Estimates for ideal, clean interfaces

compound, functional, remark, work of separation W_sep [J/m²]
cubic LuMg(111)/cubic PtSn2(111), ML-estimated r²SCAN+rVV10, -, 2.67
orthorhombic Ca2Ge(011)/cubic BaZrO3(110), ML-estimated r²SCAN+rVV10, -, 0.98
Be(0001) on LaScO3(100) (orthorhombic perovskite structure), ML-estimated r²SCAN+rVV10, this method failed a lab check: a work of adhesion's change between two substrates, 1.36
rutile CoF2(101)/rhombohedral Al2O3(0001), ML-estimated r²SCAN+rVV10, -, 0.9